ML-hybrid DFT (HSE06) gives W₆OBr₃N₇ (R32, no. 155) an estimated band gap of 1.39 eV.

ML-DFT (r2SCAN) predicts that C₁₃H₁₂CrO₅ (P-1, no. 2) (temperature: 300) has an isotope-pure κ_ph at T = 300 K, averaged over directions (BTE, r2SCAN) of 1.51 W m⁻¹ K⁻¹.

ML-HSE06+SOC gives AlP/MgS on GaAs(001) (remark: this method failed a lab check) a conduction-band edge of the second layer above that of the first layer of 0.68 eV.

ML-r2SCAN+rVV10 with HSE06 band edges predicts that TiAl(101) on Y2SiO5(001) (X2 oxyorthosilicate structure) has a barrier height Φ_Bn of 2.40 eV.

ML-r2SCAN+rVV10 predicts that Ge₅₄Te₁₁O₃₅ glass (remark: a learned potential made the glass) has a mass density ρ_m of 4.84 g cm⁻³.

ML-hybrid DFT (HSE06) gives a vacancy on the S sublattice in Hg₂Zn₃S₅ (C2, no. 5) (remark: further charges may be stable) a (−1/0) thermodynamic transition level above the valence band edge of 1.90 eV.

ML-r2SCAN+rVV10 gives amorphous Ge44Sn7Se40Te9 (remark: a learned potential made the glass) an E of 30.7 GPa.

ML-r2SCAN+rVV10 gives Cmcm Sr3Sn2O7(100) on I-43m Li3NbO4(100) (remark: this method failed a lab check) a work of separation W_sep of 1.35 J/m².

ML-DFT (r2SCAN) gives Si₀.₆₇La₀.₂₄Ge₀.₀₉O₀.₇₅₂N₀.₇₅₂ glass (remark: a learned potential made the glass) a static dielectric constant of 12.1.

ML-DFT (r2SCAN) predicts that Cu and Ti on each other's sites in Sc4Ti8Cu3C6 (P-4m2) (charge: 0) has a formation energy of a close antisite pair of 1.97 eV.

ML-DFT (r2SCAN) predicts that Mg₅Cr₆C₄N₇ (I4₁md, no. 109) has a bulk modulus B of 198 GPa.

ML-r2SCAN+rVV10 predicts that GaH₂Br₅ (P1, no. 1) has an effective hole mass of 3.9 m_0.

ML-DFT (r2SCAN) gives Sr₀.₅₂Si₀.₂₇Hf₀.₂₁O₀.₀₅N₀.₉₅₃ glass (remark: a learned potential made the glass) a static dielectric constant of 14.7.

ML-r2SCAN+rVV10 predicts that amorphous Mg24Sb18Si24Se34 (remark: a learned potential made the glass) has an E_form of -0.56 eV/atom.

ML-DFT (r2SCAN) predicts that Ta₃ZnGa₂Ge₃Rh₃ (Cm, no. 8) has an estimated band gap of 0.25 eV.

ML-r2SCAN+rVV10 gives Si at infinite dilution in C (P6₃/mmc, no. 194) a solution energy relative to the elemental solute of 4.62 eV.

ML-r2SCAN+rVV10 gives 1L-BiOCl on a graphite electrode an ideal work of separation (unrelaxed) of 0.25 J/m².

ML-HSE06+D3 gives TlAg (Cmcm, no. 63) an estimated band gap of 0.00 eV.

ML-r2SCAN, quasi-harmonic to first order predicts that MoIr (Pmma) has a r²SCAN orientation-averaged coefficient of linear thermal expansion at 300 K of 6.4 ppm/°C.

ML-DFT (r2SCAN) predicts that W₂P (Pnma, no. 62) has a Drude plasma energy ħΩ_p of 4.31 eV.

ML-DFT (r2SCAN) gives Ca₂AgGa₃ (Fmmm, no. 69) a Drude plasma energy ħΩ_p of 4.46 eV.

ML-r2SCAN+rVV10 gives tungsten(110) bonded to Al-terminated lithium aluminate (101) (remark: this method failed a lab check) a work of separation W_sep of 2.12 J/m².

ML-DFT (r2SCAN) predicts that (Ta₂O₅)₀.₃₈₉(ZrO₂)₀.₅(BaO)₀.₁₁₁ glass (remark: a learned potential made the glass) has a static dielectric constant of 19.7.

ML-r2SCAN+U predicts that CeB₂O₄Se (Pbca, no. 61) has a heat of formation of -2.70 eV/atom.

ML-DFT (r2SCAN) predicts that NaZnHP₂O₇ (P-1, no. 2) has a static dielectric constant of 7.6.

ML-r2SCAN+U gives K9Mg3V6Cr2F33 (R-3) (remark: without LO-TO splitting) a highest Γ-point phonon frequency of 594 1/cm.

an ML model of a learned potential predicts that Ge₃₀Se₄₇S₂₃ glass has a ρ_mass of 3.40 g cm⁻³.

ML-hybrid DFT (HSE06) gives Ba₄Y₃F₁₇ (P1, no. 1) an estimated band gap of 9.11 eV.

an ML model of a dielectric-dependent hybrid+SOC predicts that the junction between lead titanate and Ba₀.₅Ca₀.₅Sn₀.₂₅Ge₀.₇₅O₃ on a (001) CaTiO₃ substrate (remark: this method failed a lab check) has a valence-band edge of the first layer above that of the second layer of 1.69 eV.

ML-r2SCAN+rVV10 gives the Gd₇Ti₁₄C (130) surface (Pnnm, no. 58) a surface energy of 1.55 J/m².

ML-DFT (r2SCAN) gives SrLa₂WO₇ (Fmmm, no. 69) a static dielectric constant of 29.5.

ML-r2SCAN+U gives Sr₆Co₁₁SbO₂₄ (I-42d, no. 122) (at 300 K) a lattice thermal conductivity κ_l in the absence of isotopic disorder of 2.09 W m⁻¹ K⁻¹.